Machine-learning estimates, not calculations

monoclinic HfO2 (P21/c), complex of tantalum at a hafnium site and a Ti_Hf substitution / ML-estimated HSE06 (remark: shallow levels aren't counted) / (0/-1) level measured from the valence band maximum 4.78 eV